Learned estimates of DFT results for possibly hypothetical materials (not simulated directly):

When LaH2 (110) covered by TaN (10-11) [P-6m2], fit 3 is calculated with ML-r2SCAN+rVV10 (remark: this method failed a lab check), the W_sep is 2.59 J/m^2.

We ran ML-r2SCAN+rVV10 on Pnma SrIn2O4(001) on R-3m SnSb2Te4(0001) (remark: this method failed a lab check) and found that its W_sep is 0.41 J/m^2.

We ran ML-r2SCAN+rVV10 on YCrO3 (001) covered by ScPtSb (110) (remark: this method failed a lab check) and found that its W_sep is 1.93 J/m^2.

We ran ML-r2SCAN+rVV10 on cubic La2O3 (110) covered by CaAg (010) (remark: this method failed a lab check) and found that its W_sep is 1.08 J/m^2.

We ran ML-r2SCAN+rVV10 on AlAs (110) covered by In4Sn3O12 (001), fit 2 (remark: this method failed a lab check) and found that its W_sep is 1.82 J/m^2.

When ZnGa2Se4 (100) covered by rhombohedral MoS2 (0001) is calculated with ML-r2SCAN+rVV10 (remark: this method failed a lab check), the W_sep is 0.16 J/m^2.

We ran ML-r2SCAN+rVV10 on RbLuS2 (0001) covered by cubic C (100) (remark: this method failed a lab check) and found that its W_sep is 0.41 J/m^2.

We ran ML-r2SCAN+rVV10 on AlSb (110) covered by CaCd2As2 (0001) (remark: this method failed a lab check) and found that its W_sep is 0.65 J/m^2.